# Learned estimates of DFT results for real and hypothetical materials (not first-principles results)

At the ML-DFT (r2SCAN) level, rhombohedral CoCeTe6 (space group R-3) shows a ρ × λ (best axis) of 25.4 ×10⁻¹⁶ Ω m².